These calculated values have been blurred a little, so none is exact.

In the approximate r²SCAN description of the Si0.75Ge0.25/Si(110) heterojunction with Tl on an interfacial Ge or Si site (1.19 x 10^14 cm^-2) (remark: the alloy is an ordered stand-in), the segregation energy (from the interior of Si) is about -0.05 eV.
With exchange and correlation described by approximate HSE, the segregation energy (from the interior of In0.5Ga0.5P) for N_P at the In0.5Al0.5P/In0.5Ga0.5P(001) interface (1.55 x 10^14 cm^-2) is about -0.6 eV.
Method: approximate r²SCAN; property: segregation energy (from the interior of In0.5Al0.5As); structure: Si incorporated on Al or In sites at the In0.5Al0.5As/InP(001) heterojunction interface (1.43 x 10^14 cm^-2); value: about -0.28 eV.
If approximate r²SCAN is used for Al incorporated on Ga or In sites at the In0.5Ga0.5P/GaAs(001) heterojunction interface (0.78 x 10^14 cm^-2), the resulting segregation energy (from the interior of GaAs) is about -0.01 eV.
Approximate HSE | the H interstitial at the interface between Ge and the Si(001) substrate (1.69 x 10^14 cm^-2) | segregation energy (from the interior of Si) | -0.12 eV
Note that the approximate r²SCAN segregation energy (from the interior of Ge) for As in place of Ge or Si at the interface of Ge on Si0.25Ge0.75(001) (1.59×10¹⁴ per cm²) (remark: the alloy is an ordered stand-in) is about -0.10 eV.
For Na as an interstitial at the interface of Si0.5Ge0.5 on Si(110) (0.6×10¹⁴ per cm²) (remark: the alloy is an ordered stand-in), the approximate r²SCAN segregation energy (from the interior of Si0.5Ge0.5) is about 0.04 eV.
At the approximate r²SCAN level, the segregation energy (from the interior of Si) for Br in an interfacial interstitial site of the Si-on-Si0.75Ge0.25(001) heterostructure (1.66 x 10^14 cm^-2) (remark: the alloy is an ordered stand-in) is -0.12 eV.
The segregation energy (from the interior of Si) obtained with approximate HSE for Mg in place of Ge or Si at the interface of Si0.75Ge0.25 on Si(001) (1.69×10¹⁴ per cm²) (remark: the alloy is an ordered stand-in) is -0.3 eV.
